A fitted model's guesses for possibly hypothetical materials (not simulated directly)

ML-HSE06 with spin–orbit coupling predicts that the interface of In0.9375Al0.0625As0.875Sb0.125 with Ga0.75In0.25Sb, coherently strained to (001)-oriented InP has an estimated energy gap of In0.9375Al0.0625As0.875Sb0.125 of 0.266 eV.
ML-HSE06 with spin–orbit coupling gives the interface of In0.1875Al0.625Ga0.1875As with AlSb0.9375As0.0625, coherently strained to (001)-oriented GaSb an estimated energy gap of In0.1875Al0.625Ga0.1875As of 0.89 eV.